crystal, functional, remark, static k value
amorphous Ta53Nb30La17 oxide, ML-DFT (r2SCAN), a learned potential made the glass, 20.3
a-Nb50Ge7S43, ML-DFT (r2SCAN), a learned potential made the glass, 19.0
amorphous 49.3P2O5·50.7ZrO2, ML-DFT (r2SCAN), a learned potential made the glass, 8.2
a-Si9Te47Se44, ML-DFT (r2SCAN), a learned potential made the glass, 19.0
amorphous Sb43Al34Zr23 oxynitride with 29% N, ML-DFT (r2SCAN), a learned potential made the glass, 19.2
a-Ta18Si49B21H12 (ρ = 2.615 g/cm³), ML-DFT (r2SCAN), a learned potential made the glass, 19.9
amorphous 63Ta2O5·23Nb2O5·14Y2O3, ML-DFT (r2SCAN), a learned potential made the glass, 19.5
a-Mg0.66Ga0.34O0.491N0.453, ML-DFT (r2SCAN), a learned potential made the glass, 11.6
amorphous Si61C34O5 at 2.610 g/cm³, ML-DFT (r2SCAN), a learned potential made the glass, 14.9
amorphous Zr61Ta26Hf8Si5 oxide, ML-DFT (r2SCAN), a learned potential made the glass, 20.9
a-Hf0.61Al0.3Sc0.09O1.647N0.105, ML-DFT (r2SCAN), a learned potential made the glass, 16.9
amorphous P30Al30Si25Zr15 oxide, ML-DFT (r2SCAN), a learned potential made the glass, 6.13